Estimates, from a fitted model

# ML-estimated bandgap [eV]; ML-estimated volume per atom [Å³ per atom]; ML-estimated static dielectric constant; ML-estimated heat of formation [eV/at.]; ML-estimated melting temperature [kelvins]
MnN4W2Zn: 1.06 10.7 18.1 -0.48 1900
Ge0.3Sn0.7Se: 0.92 26 29.3 -0.42 910
Cl6Rb3Tb: 6.39 35 6.1 -2.4 1100
CuIn0.82Ga0.18Se2: 1.09 24 11.8 -0.53 1200
LaZn3P2.94Ga0.06: 0.50 20 23.0 -0.74 1500
Be3Cl6HoTe2: 3.28 26 6.6 -1.6 880
Cs3Bi1.83Sb0.17Br9: 2.56 38 12.0 -1.4 960
BaF9Re: 3.43 14.6 6.1 -2.7 550
Ag2Cs2S4Zr: 2.85 28 9.0 -1.2 1300
Ba2SbAlS5: 2.66 27 15.6 -1.6 1300
S3.84Cr0.16H8N2O13: 3.29 10.4 4.99 -1.1 490
AsBr19Rb6SSn3: 2.12 35 10.6 -1.3 720
Ba3Ga2O9Te [P-3c1]: 3.64 13.8 16.7 -2.5 1800
In0.08Ga1.92HgSe4: 1.92 25 12.5 -0.61 1200
IOSb: 2.27 25 29.6 -0.9 750
Cs6Mg9Se15SiTl2: 2.53 31 9.4 -1.3 1200
BaHf2S6Sn: 1.51 24 35.9 -1.7 1600
Cu2.07Zn1.06Ge0.86Si0.1Te3.84Se0.16: 0.85 26 14.1 -0.26 990
In0.89Ga1.11Se3: 2.17 26 11.0 -0.74 1100
Ba3In2P4: 1.34 30 17.4 -1.0 1500
AlEuO4Sr: 3.42 12.8 15.9 -3.4 2000
Mg2O7Ru2: 0.23 10.6 21.3 -1.8 1600
Cu3HSi2O6: 3.16 11.2 6.8 -1.8 1100
Cs1.8Rb0.2AgBiBr6: 2.15 36 12.8 -1.3 810
CaO9Ru4: 0.30 11.0 18.3 -1.5 1600
RbVTe3: 0.38 33 13.3 -0.62 910
Zn2ClO: 3.57 17.0 9.2 -1.4 1000
La0.9Y0.1H3: 2.02 11.1 25.0 -0.61 1300
Bi2Br17Cd3Cs5: 2.73 37 11.5 -1.4 850
Al2CaTe4: 2.08 31 13.2 -1.0 1300
Mg2.25Ca0.75N2: 3.21 12.9 15.1 -1.0 1700
Cr1.9Bi0.1O3: 2.70 9.9 15.3 -2.3 2200